Values estimated by a neural network for possibly hypothetical materials (not first-principles results).

Within ML-r²SCAN, Os6SnGe (P-6m2) is found to have a shear modulus of 99 GPa.
Within ML-r²SCAN, LaIrCu (Cmcm) is found to have a shear modulus of 31 GPa.
Within ML-r²SCAN, Ti2In4GaGe (P2_1) is found to have a shear modulus of 54 GPa.
Within ML-GGA-PBEsol, Ti2SnS (R3m) is found to have a shear modulus of 59 GPa.